Machine-learning estimates, not calculations

1. film of bct In (001) on tetragonal K₂PdCl₄ (111): ML-estimated r²SCAN+rVV10 (remark: this method failed a lab check: work of separation) work of separation W_sep 0.46 J/m^2
2. film of cubic YPt₃ (100) on tetragonal GeO₂ (100): ML-estimated r²SCAN+rVV10 (remark: this method failed a lab check: work of separation) work of separation W_sep 1.63 J/m^2
3. film of hexagonal YSi₂ (112̄0) on tetragonal ZnSnAs₂ (110): ML-estimated r²SCAN+rVV10 (remark: this method failed a lab check: work of separation) work of separation W_sep 0.9 J/m^2
4. film of CsCl-type VTc (100) on rhombohedral Ti₅Al₂C₃ (0001): ML-estimated r²SCAN+rVV10 work of separation W_sep 4.86 J/m^2
5. film of spinel MgSc₂S₄ (100) on cubic MgS (100): ML-estimated r²SCAN+rVV10 work of separation W_sep 0.65 J/m^2
6. film of ζ-Fe2N-type W₂C (010) on hexagonal SrAg₅ (112̄1): ML-estimated r²SCAN+rVV10 work of separation W_sep 2.74 J/m^2
7. film of orthorhombic CoGe₂ (110) on α-Ti₃AlC₂ (0001): ML-estimated r²SCAN+rVV10 work of separation W_sep 4.59 J/m^2
8. film of orthorhombic CaSnO₃ (100) on cubic perovskite KMgH₃ (110): ML-estimated r²SCAN+rVV10 work of separation W_sep 2.28 J/m^2
9. film of cubic Mo₃Si (111) on rhombohedral Ga₃PO₇ (112̄0): ML-estimated r²SCAN+rVV10 (remark: this method failed a lab check: work of separation) work of separation W_sep 3.11 J/m^2
10. Pm-3m SrMg(100) on Fm-3m LiI(110): ML-estimated r²SCAN+rVV10 (remark: this method failed a lab check: work of separation) work of separation W_sep 0.49 J/m^2
11. Ti(0001) on SrMoO3(110) (cubic perovskite structure): ML-estimated r²SCAN+rVV10 (remark: this method has passed no lab check, and failed one on pairs that react) work of separation W_sep 3.67 J/m^2
12. film of hexagonal ZrNi₃ (0001) on C11b TaNi₂ (001): ML-estimated r²SCAN+rVV10 work of separation W_sep 4.29 J/m^2
13. film of cubic Ca (111) on CsCl-type ErMg (111): ML-estimated r²SCAN+rVV10 work of separation W_sep 1.46 J/m^2
14. I4/mmm KrF2(101) on P4/nmm LiOH(001): ML-estimated r²SCAN+rVV10 work of separation W_sep 0.23 J/m^2
15. film of cubic PtAl (110) on hexagonal Hf (0001): ML-estimated r²SCAN+rVV10 work of separation W_sep 4.12 J/m^2
16. Ga (010) bonded to Ta₂Si (112) (CuAl2 type): ML-estimated r²SCAN+rVV10 (remark: this method has passed no lab check, and failed one on pairs that react) work of separation W_sep 2.9 J/m^2
17. Pnma IrGe(001) on P63/mmc Ru(10-11): ML-estimated r²SCAN+rVV10 work of separation W_sep 3.95 J/m^2
18. P6222 TaGe2(0001) on I4/mmm Th2N2Te(102): ML-estimated r²SCAN+rVV10 (remark: this method failed a lab check: work of separation) work of separation W_sep 1.34 J/m^2
19. film of hexagonal HfB₂ (112̄0) on stannite-type Ag₂ZnSnS₄ (001): ML-estimated r²SCAN+rVV10 (remark: this method failed a lab check: work of separation) work of separation W_sep 1.8 J/m^2
20. film of PbFCl-type NdSF (001) on trigonal ZrSe₂ (0001): ML-estimated r²SCAN+rVV10 work of separation W_sep 0.27 J/m^2
21. film of hexagonal Zr (0001) on rhombohedral YOF (0001): ML-estimated r²SCAN+rVV10 (remark: this method failed a lab check: work of separation) work of separation W_sep 0.78 J/m^2
22. film of cubic GaAs (110) on cubic CdF₂ (110): ML-estimated r²SCAN+rVV10 work of separation W_sep 1.24 J/m^2
23. Al (001) bonded to SiO₂ (110) (rutile structure): ML-estimated r²SCAN+rVV10 (remark: this method failed a lab check: a work of adhesion's change between two substrates) work of separation W_sep 0.95 J/m^2
24. film of cubic Sr₃SnO (100) on orthorhombic NiGe (011): ML-estimated r²SCAN+rVV10 work of separation W_sep 1.82 J/m^2